# Approximate values from a learned model for real and hypothetical materials (not calculations)

We ran ML-RPBE on the (001) surface of Gd2InSn (Amm2) and found that its RPBE adsorption energy of Cl is -2.35 eV.

We ran ML-RPBE on the (211) surface of potassium vanadyl phosphate (KVO(PO4)) (No. 85) and found that its energy of adsorption of HCOO (GGA-RPBE) is -1.04 eV.

We ran ML-RPBE on the (0001) surface of K4SrO8 (No. 166) and found that its RPBE adsorption energy of H is -0.80 eV.

We ran an ML model of the study of adsorption in HSE06+D4 (starting from r2SCAN's structures) on the (001) surface of Be8BC2N (No. 15) and found that its H adsorption energy (HSE06+D4) is -0.48 eV.

When the (010) surface of Si2Se3 (No. 8) is calculated with ML-RPBE, the RPBE adsorption energy of H is 0.57 eV.

When the (100) surface of Pt3In2Ca4Na3N7 (No. 3) is calculated with ML-r²SCAN, the r²SCAN adsorption energy of NH3 is -0.95 eV.

We ran ML-RPBE on the (210) surface of SnPtTi (No. 62) and found that its RPBE adsorption energy of H is -0.35 eV.

When the (11-20) surface of CuYCaSb2 (No. 186) is calculated with ML-r²SCAN, the r²SCAN adsorption energy of CH3 is 0.48 eV.

When the (0001) surface of TiC (P-6m2) is calculated with ML-r²SCAN, the ΔE_N* (r2SCAN) is -2.35 eV.

When the (100) surface of Sr6RhZn (Amm2) is calculated with an ML model of the study of adsorption in HSE06 (starting from r2SCAN's structures), the H adsorption energy (HSE06) is -0.73 eV.

We ran ML-RPBE on the (102) surface of HfPd2Ag (P4/mmm) and found that its RPBE adsorption energy of N is -0.44 eV.

We ran an ML model of the study of adsorption in HSE06 (starting from r2SCAN's structures) on the (201) surface of CoNiGe4 (P4/mmm) and found that its H adsorption energy (HSE06) is -0.01 eV.

We ran ML-RPBE on the (11-20) surface of Co5Fe15Ga4Al8 (No. 191) and found that its energy of adsorption of CO (GGA-RPBE) is -1.54 eV.

When the (001) surface of In3Pd4Hf (No. 139) is calculated with ML-r²SCAN, the r²SCAN adsorption energy of H2O is -0.42 eV.

When the (001) surface of TaO2Au (Cmmm) is calculated with ML-r²SCAN, the r²SCAN adsorption energy of CO is -1.03 eV.

We ran ML-RPBE on the (110) surface of AlFe5Si2 (No. 123) and found that its energy of adsorption of CO (GGA-RPBE) is -1.82 eV.

When the (110) surface of zinc metaarsenite (ZnAs2O4) (No. 135) is calculated with ML-RPBE, the RPBE adsorption energy of H is 0.91 eV.

When the (112) surface of YCrBi4Sb4Te4 (I-42d) is calculated with an ML model of the study of adsorption in HSE06+D4 (starting from r2SCAN+rVV10's structures), the H adsorption energy (HSE06+D4) is -0.12 eV.

We ran ML-RPBE on the (012) surface of La6Sc4As5Pd5 (No. 63) and found that its RPBE adsorption energy of H is -0.75 eV.

When the (100) surface of Sn3La2Pb3S12 (No. 26) is calculated with ML-RPBE, the energy of adsorption of CO (GGA-RPBE) is -0.19 eV.

When the (10-11) surface of zinc telluride (ZnTe) (No. 194) is calculated with ML-BEEF-vdW, on RPBE's structures, the OH adsorption energy (BEEF-vdW) is 0.42 eV.

We ran ML-RPBE on the (110) surface of Zn12As4S13 (I-43m) and found that its RPBE adsorption energy of H is 0.32 eV.

We ran ML-r²SCAN on the (010) surface of Pb13Ga2Y5 (No. 25) and found that its ΔE_H* (r2SCAN) is 0.01 eV.

We ran ML-RPBE on the (001) surface of Sc9Zr8Ca3As12 (No. 6) and found that its RPBE adsorption energy of O is -2.51 eV.